Neural-network predictions for materials that may not exist (not first-principles results):

Crystal; Symmetry; Method; Remark; Result
amorphous Ti47Si34Hf19 oxide; -; ML-r2SCAN with HSE06's shift; "a learned potential made the glass; this method failed a lab check"; predicted Tauc-plot optical bandgap 4.36 eV
strontium yttrium manganese oxide (SrYMn2O5); No. 1; ML-r2SCAN+U; -; formation energy -2.81 eV atom⁻¹
cadmium aluminum telluride (CdAl2Te4); No. 8; ML-r2SCAN; -; direction-averaged phonon thermal conductivity of the isotopically pure crystal at 300 K from the Boltzmann transport equation with r2SCAN 3.3 W/mK
ScB12 on diamond(110); -; ML-r2SCAN with HSE06 band edges; this method failed a lab check; n-type SBH 4.51 eV